ML-r²SCAN gives monoclinic FeLa2Te4 in P2_1/m, monoclinic a K0 of 44.7 GPa.
ML-r²SCAN gives hexagonal TaHf3N2 in P6_3/mmc, hexagonal a K0 of 217 GPa.
ML-r²SCAN predicts that trigonal CsSbAs2O8 in P-3, trigonal has a K0 of 28.2 GPa.
ML-r²SCAN+U predicts that orthorhombic Fe3MgO4 in Pmn2_1, orthorhombic has a K0 of 132 GPa.